Estimates for ideal, clean interfaces

## Cr(110) on ReB2(10−10) (rhenium diboride structure)
ML-r2SCAN+rVV10 results
remark: this method has passed no lab check, and failed one on pairs that react
work of separation: 5.34 J/m²

## Fm-3m Al(100) on P63/mmc Sr(0001)
ML-r2SCAN+rVV10 results
work of separation: 1.57 J/m²